Surrogate-model predictions

the MnPt(001)/Al(110) interface was studied in ML-r2SCAN+rVV10, where its interfacial work of separation equals 3.64 J m⁻². Within ML-r2SCAN+rVV10, the K$_2$S(110)/ScPdSb(110) interface is found to have an interfacial work of separation of 0.84 J m⁻². Within ML-r2SCAN+rVV10, the ThTe(110)/Mg$_3$Nb$_6$O$_{11}$(11$\bar{2}$0) interface (remark: this method failed a lab check: work of separation) is found to have an interfacial work of separation of 2.04 J m⁻². Within ML-r2SCAN+rVV10, the PtCoO$_2$(0001)/BiTaO$_4$(010) interface (remark: this method failed a lab check: work of separation) is found to have an interfacial work of separation of 1.7 J m⁻². Within ML-r2SCAN+rVV10, the TaB(010)/Pt$_3$Ge$_2$(100) interface is found to have an interfacial work of separation of 4.69 J m⁻². Within ML-r2SCAN+rVV10, Cr(110) on GaN(11−20) (wurtzite structure) (remark: this method failed its lab check) is found to have an interfacial work of separation of 2.93 J m⁻². P21212 Pd7Se4(010) on F-43m ZnS(100) was studied in ML-r2SCAN+rVV10 (remark: this method failed a lab check: work of separation), where its interfacial work of separation equals 1.18 J m⁻². P42/mnm CoGa3(001) on Fm-3m NiO(100) was studied in ML-r2SCAN+rVV10 (remark: this method failed a lab check: work of separation), where its interfacial work of separation equals 1.13 J m⁻². Ta(110) deposited on VSi$_2$(11$\bar{2}$1) was studied in ML-r2SCAN+rVV10 (remark: this method has passed no lab check, and failed one on pairs that react), where its interfacial work of separation equals 4.31 J m⁻². the TiN(100)/Ca$_4$As$_2$O(101) interface was studied in ML-r2SCAN+rVV10 (remark: this method failed a lab check: work of separation), where its interfacial work of separation equals 0.83 J m⁻². the Sr$_2$NBr(10$\bar{1}$4)/LaLuO$_3$(100) interface was studied in ML-r2SCAN+rVV10, where its interfacial work of separation equals 0.85 J m⁻². Within ML-r2SCAN+rVV10, the Ta$_5$N$_6$(0001)/NiCl$_2$(0001) interface (remark: this method failed a lab check: work of separation) is found to have an interfacial work of separation of 0.89 J m⁻². the W$_2$C(010)/Ti$_3$AlC$_2$(0001) interface was studied in ML-r2SCAN+rVV10, where its interfacial work of separation equals 5.03 J m⁻². the monoclinic MoO$_2$(100)/NbTe$_2$(20$\bar{1}$) interface was studied in ML-r2SCAN+rVV10, where its interfacial work of separation equals 0.5 J m⁻². the Tb(0001)/MgTi$_2$O$_5$(001) interface was studied in ML-r2SCAN+rVV10 (remark: this method failed a lab check: work of separation), where its interfacial work of separation equals 2.36 J m⁻². Within ML-r2SCAN+rVV10, the Nb(100)/NiSb$_2$(101) interface is found to have an interfacial work of separation of 2.89 J m⁻². Within ML-r2SCAN+rVV10, the ZnSe(110)/HfSe$_3$(101) interface is found to have an interfacial work of separation of 0.27 J m⁻². the YIr$_2$(111)/LuS(100) interface was studied in ML-r2SCAN+rVV10, where its interfacial work of separation equals 2.35 J m⁻². the Sc$_2$C(0001)/TiC(100) interface was studied in ML-r2SCAN+rVV10, where its interfacial work of separation equals 3.02 J m⁻². Within ML-r2SCAN+rVV10, the Nb$_3$Sn(110)/Ir(110) interface is found to have an interfacial work of separation of 6.39 J m⁻². Within ML-r2SCAN+rVV10, the TaNi$_3$(010)/GeSb$_2$Te$_4$(0001) interface (remark: this method failed a lab check: work of separation) is found to have an interfacial work of separation of 2.21 J m⁻². Sr(111) on NaTaO3(010) (orthorhombic perovskite structure) was studied in ML-r2SCAN+rVV10 (remark: this method failed a lab check: a work of adhesion's change between two substrates), where its interfacial work of separation equals 0.96 J m⁻². Within ML-r2SCAN+rVV10, the Cu$_{15}$Si$_4$(100)/Ti$_3$AlC(100) interface is found to have an interfacial work of separation of 3.1 J m⁻². Within ML-r2SCAN+rVV10, the TiSb$_2$(101)/BiOI(001) interface (remark: this method failed a lab check: work of separation) is found to have an interfacial work of separation of 0.31 J m⁻². Within ML-r2SCAN+rVV10, the Ru(0001)/Ge(110) interface (remark: this method failed a lab check: work of separation) is found to have an interfacial work of separation of 3.43 J m⁻². Within ML-r2SCAN+rVV10, the Ni$_3$P(110)/MgAu(100) interface is found to have an interfacial work of separation of 2.46 J m⁻². Within ML-r2SCAN+rVV10, the TiSe(10$\bar{1}$0)/Na$_4$OI$_2$(001) interface (remark: this method failed a lab check: work of separation) is found to have an interfacial work of separation of 0.18 J m⁻². Within ML-r2SCAN+rVV10, P4/mbm YB4(100) on Fm-3m Pt(100) is found to have an interfacial work of separation of 3.97 J m⁻². the WP$_2$(010)/SiO$_2$(001) [I$\bar{4}$2d] interface was studied in ML-r2SCAN+rVV10 (remark: this method failed a lab check: work of separation), where its interfacial work of separation equals 1.28 J m⁻². Pd(111) deposited on RuO$_2$(101) was studied in ML-r2SCAN+rVV10 (remark: this method has passed no lab check, and failed one on pairs that react), where its interfacial work of separation equals 2.07 J m⁻². Within ML-r2SCAN+rVV10, the Mo$_5$Si$_3$(110)/CsCl(110) interface (remark: this method failed a lab check: work of separation) is found to have an interfacial work of separation of 0.6 J m⁻². the V$_2$AlC(0001)/V$_6$Si$_5$(110) interface was studied in ML-r2SCAN+rVV10, where its interfacial work of separation equals 5.17 J m⁻².